Estimates, from a fitted model

ML-estimated refractive index:
OS = 1.71
MgP2O4 = 1.67
Cs2MnF4 (No. 139) = 1.50
Sr2SO5 = 1.64
MoC3ON2F7 = 1.55
Sn0.56Ba0.44F2 (No. 225) = 1.73
ZnHVO4 = 1.97
EuZnSnO4 = 2.03